Estimated by a model fitted to DFT

Formula	Space group	Case	Theory	Remark	Result
hexagonal GaN	-	(Mn_i + Cd_Ga) complex	ML-HSE06 hybrid DFT	-	binding energy (positive if they attract) (Cd_Ga(-1) + Mn_i(+1) → Cd_Ga–Mn_i(0)) 0.95 eV
beta-Ga2O3	-	(Cr_i + Ca_Ga) complex	surrogate HSE06 hybrid DFT	shallow levels aren't counted	transition level above valence band (+1/0) 3.24 eV
HfO2	Pca21	K on Hf's site next to a vacancy of O	ML-estimated HSE06 hybrid DFT	-	binding energy (positive if they attract) (K_Hf(-3) + v_O(0) → K_Hf–v_O(-3)) 0.7 eV
4H-CSi	-	(Na_i + Au_C) complex	ML-predicted HSE06 hybrid DFT	shallow levels aren't counted	transition level above valence band (+1/0) 1.05 eV
alpha-Al2O3	R-3c	Cl on O's site next to Fe on Al's site	surrogate HSE06 hybrid DFT	-	binding energy (positive if they attract) (Cl_O(+1) + Fe_Al(+1) → Cl_O–Fe_Al(+2)) 0.01 eV
alpha-quartz SiO2	P3221	Ge on Si's site next to interstitial Fe	surrogate HSE06 hybrid DFT	-	binding energy (positive if they attract) (Ge_Si(0) + Fe_i(+2) → Ge_Si–Fe_i(+2)) 0.11 eV
tetragonal O3SrTi	-	(N_i + S_O) complex	ML-predicted HSE06 hybrid DFT	shallow levels aren't counted	transition level below conduction band (+6/+5) 2.42 eV
OSn	P4/nmm	Cr interstitial migration, tetragonal, q = +1	estimated r2SCAN meta-GGA	-	migration barrier 0.64 eV
rutile O2Sn	-	(Li_i + C_Sn) complex	ML-predicted HSE06 hybrid DFT	-	binding energy (positive if they attract) (C_Sn(+1) + Li_i(+1) → C_Sn–Li_i(+2)) 0.57 eV
β-Si3N4	P63/m	B on Si's site next to Sn on Si's site	ML-predicted HSE06 hybrid DFT	shallow levels aren't counted	transition level below conduction band (0/-1) 4.88 eV
rutile (O2Ti)	-	(W_Ti + Ga_O) complex	surrogate HSE06 hybrid DFT	-	binding energy (positive if they attract) (Ga_O(+3) + W_Ti(+2) → Ga_O–W_Ti(+5)) 0.05 eV
wurtzite BeO	-	(Cu_i + Ti_Be) complex	surrogate HSE06 hybrid DFT	shallow levels aren't counted	transition level above valence band (0/-1) 7.2 eV